Estimates from a network trained on simulations for possibly hypothetical materials.

- IrGe on top of AlGaN₂(101̄0): ML-r2SCAN meta-GGA interfacial energy γ 1.81 J/m^2
- ZrMo₂ on top of diamond(110): ML-r2SCAN meta-GGA interfacial energy γ 3.43 J/m^2
- TiAl₃ on top of CdS(0001): ML-r2SCAN meta-GGA interfacial energy γ 0.27 J/m^2
- VIr on Si(001), with segregated Pt: ML-r2SCAN meta-GGA interfacial energy γ 0.21 J/m^2
- Pd₅In₃ on top of BeTe(001): ML-r2SCAN meta-GGA interfacial energy γ 0.82 J/m^2
- ScCu₂Ga on top of GaN(101̄0): ML-r2SCAN meta-GGA interfacial energy γ 0.01 J/m^2
- Zr3In on GaSb(001): ML-r2SCAN meta-GGA interfacial energy γ -0.03 J/m^2
- NiAs on top of ZnTe(001): ML-r2SCAN meta-GGA interfacial energy γ 0.95 J/m^2
- V₃Ir on top of 4H-SiC(0001): ML-r2SCAN meta-GGA interfacial energy γ 2.07 J/m^2
- LaGa₂ on top of diamond(001): ML-r2SCAN meta-GGA interfacial energy γ 4.08 J/m^2
- PdGe on top of c-BN(001): ML-r2SCAN meta-GGA interfacial energy γ 4.84 J/m^2
- Pt3Te4 on BP(001): ML-r2SCAN meta-GGA interfacial energy γ 0.70 J/m^2
- CrSi on top of Si(110): ML-r2SCAN meta-GGA interfacial energy γ 1.58 J/m^2
- Ti₂Ga on top of CdS(0001): ML-r2SCAN meta-GGA interfacial energy γ -0.58 J/m^2
- Au₃Zn on top of c-BN(001): ML-r2SCAN meta-GGA interfacial energy γ 4.72 J/m^2
- ZrRu₂ on top of 4H-SiC(0001̄): ML-r2SCAN meta-GGA interfacial energy γ 0.89 J/m^2